Surrogate-model predictions for known or invented materials (not simulated directly).

ML-r2SCAN+rVV10 with HSE06 band edges gives R-3m Sb2Te3(0001) on F-43m InAs(110) a band offset VBM(Sb2Te3) − VBM(InAs) of 0.1 eV. ML-r2SCAN+rVV10 with HSE06 band edges predicts that the Fmmm Cs2P3(100)/Fm-3m BaO(100) interface has a band offset VBM(Cs2P3) − VBM(BaO) of 1.5 eV. ML-r2SCAN+rVV10 with HSE06 band edges gives the P-3m1 Tm2O2S(0001)/P21212 As2SO6(001) interface (remark: 4f levels left out) a band offset VBM(Tm2O2S) − VBM(As2SO6) of 1.7 eV. ML-r2SCAN+rVV10 with HSE06 band edges gives the C2/c Y2SiO5(20-1)/C2/m Ga2O3(100) interface a band offset VBM(Y2SiO5) − VBM(Ga2O3) of 0.2 eV.